Surrogate-model predictions

Formula  Symmetry  System  Theory  Result
monoclinic HfO2  P21/c  N on O's site next to Te on O's site  ML-predicted HSE  binding energy Eb (positive means attraction) for N_O′ + Te_O× → (N_O-Te_O)′ 0.28 eV
3C-carborundum  F-43m, No. 216  S_i migration, 1+ charge state  ML-predicted HSE  migration barrier 1.93 eV